Calculated results with some random noise added

approximate HSE06 gives the Cu_Ga-S_As pair in zinc-blende GaAs a 0/-1 charge-state transition energy above the VBM of 0.69 eV.
approximate HSE06 gives the B_Si-C_N complex in sinoite (Si2N2O) (remark: B_Si–C_N(+2) has rearranged away from the named sites; the host may rearrange around B_Si–C_N(+2); B_Si–C_N can rearrange into a lower defect) an energy released by the reaction B_Si(+1) + C_N(+1) → B_Si–C_N(+2) of 2.68 eV.
approximate HSE06 predicts that the first-neighbour pair formed by one Mg atom in place of a host In atom and the Cd-on-In substitution in zinc-blende InP has a transition level below conduction band (-1/-2) of 0.98 eV.
approximate HSE06 gives a complex of an extra, interstitial N atom and interstitial O in 4H-SiC (remark: N_i–O_i can rearrange into a lower defect; the host may rearrange around N_i–O_i(+1)) a E(+1/-1) − E_VBM of 1.52 eV.
approximate HSE06 gives one Cd atom in place of a host Ga atom paired with a vacancy on the Ga sublattice at nearest-neighbour distance in zinc-blende GaP in F-43m (remark: Cd_Ga–v_Ga(0) can rearrange into a lower defect; the host may rearrange around Cd_Ga–v_Ga(0); Cd_Ga–v_Ga can rearrange into a lower defect; v_Ga can rearrange into a lower defect) a binding energy, neutral complex from neutral partners of 1.98 eV.
approximate HSE06 predicts that a complex of Li in place of one Zn atom and a N_O substitution in InGaZnO4 in P2/m (an ordered alloy) has a binding energy at E_F = mid-gap of -0.18 eV.
approximate r2SCAN gives substitutional Ti on the Zn sublattice diffusing with a Zn vacancy in charge state 0 in ZnS in F-43m (zinc-blende) a migration barrier (in all three dimensions) of 0.72 eV.
approximate HSE06 gives Ge on Al's site next to Ge on Al's site in wurtzite AlN in P63mc an association energy for Ge_Al(+1) + Ge_Al(+1) → Ge_Al–Ge_Al(+2) of -0.21 eV.
approximate HSE06 predicts that a single La atom replacing Hf directly beside the H interstitial in polar orthorhombic HfO2 (remark: the host may rearrange around La_Hf–H_i(+2)) has a transition level below conduction band (+2/+1) of 5.93 eV.
approximate HSE06 gives a nearest-neighbor pair of a F atom at an interstitial site and a N atom occupying an O site in low quartz (SiO2) (remark: N_O–F_i can rearrange into a lower defect) a E(0/-1) − E_VBM of 4.7 eV.
approximate HSE06 predicts that a complex of N replacing an O atom and a W_Hf substitution in HfZrO4 in Pc (an ordered alloy) (remark: a level of N_O–W_Hf may be missing) has a defect-pair binding energy for N_O(-1) + W_Hf(+1) → N_O–W_Hf(0) of 0.59 eV.
approximate r2SCAN predicts that Ta_Ni with a neighbouring V_Ni in NiSi2 (fluorite-type) (remark: In r2SCAN the search met a form with two or more host atoms on other elements' sites, 1.7 eV under the path's top) has a hopping barrier for long-range diffusion (in all three dimensions) of 3.11 eV.
approximate HSE06 gives a nearest-neighbor pair of Se in place of one S atom and a C_S substitution in bulk 2H-MoS2 (remark: C_S–Se_S(-1) has its parts in two layers; C_S–Se_S(-2) has its parts in two layers) a -1/-2 level, VBM-referenced of 1.7 eV.
approximate HSE06 predicts that Ta on interstitial sites in charge state +5 in La2O3 in P-3m1 (hexagonal) has a long-range migration barrier (within the (0 0 1) plane) of 1.64 eV.
approximate HSE06 gives the C_O-C_O pair in α-Al2O3 (remark: a level of C_O–C_O may be missing) a ε(-1/-2) above the valence band maximum of 5.65 eV.
approximate HSE06 predicts that Hf in place of one Ge atom paired with a missing Ge atom in quartz-type GeO2 (remark: v_Ge can rearrange into a lower defect) has an energy gain upon Hf_Ge(0) + v_Ge(-1) → Hf_Ge–v_Ge(-1) of 2.54 eV.
approximate HSE06 gives Y substituting for Ca next to one La atom in place of a host Ca atom in fluorite CaF2 (remark: the host may rearrange around La_Ca–Y_Ca(0)) a +1/0 ionization level above the VBM of 7.68 eV.
approximate r2SCAN gives diffusing Zr interstitials in charge state +4 in rutile SnO2 a migration barrier (along [0 0 1]) of 1.61 eV.
approximate r2SCAN predicts that interstitial nickel diffusion in TiO2 in I41/amd (anatase, charge +2, unpaired electrons: 2) has a migration enthalpy (in all three dimensions) of 0.94 eV.
approximate HSE06 gives a vacancy left by a missing C atom immediately neighbouring Si on the C sublattice in diamond (C) an energy of the +1/0 transition below the conduction band bottom of 5.67 eV.
approximate HSE06 predicts that B on Ga's site next to Si on Ga's site in wurtzite GaN has a binding energy for all-neutral constituents of 0.02 eV.
approximate HSE06 predicts that the first-neighbour pair formed by Be on the Al sublattice and C substituting for As in zinc-blende AlAs has a -1/-2 thermodynamic level below the CBM of 1.24 eV.
approximate HSE06 gives the first-neighbour pair formed by P occupying one Si site and an extra C atom between lattice sites in diamond cubic Si in Fd-3m a fixed-charge binding energy for P_Si(+1) + C_i(-1) → P_Si–C_i(0) of 1.12 eV.
approximate r2SCAN gives Zn substituting Mg and migrating via a Mg vacancy [-2] in MgO (rock-salt) (remark: 1 of the search's elastic bands or relaxations gave no result, which could hide a lower path) a long-range migration barrier (in all three dimensions) of 1.7 eV.
approximate HSE06 gives the nearest-neighbour configuration of La occupying one Zr site and Hf at a site normally held by Zr in m-ZrO2 (remark: the host may rearrange around Hf_Zr–La_Zr(+1); the host may rearrange around La_Zr(+1)) a binding energy (positive if they attract) (Hf_Zr(0) + La_Zr(+1) → Hf_Zr–La_Zr(+1)) of 0.25 eV.
approximate HSE06 predicts that an oxygen vacancy in hafnon, HfSiO4 (remark: some electrons of v_O(-3) may be the host's own) has a ε(-2/-3) above the valence band maximum of 6.54 eV.
approximate HSE06 predicts that N on S's site next to N on S's site in bulk 2H-WS2 (remark: N_S–N_S(-1) has its parts in two layers; N_S–N_S(-2) has its parts in two layers) has a transition level for -1/-2 relative to the VBM of -0.12 eV.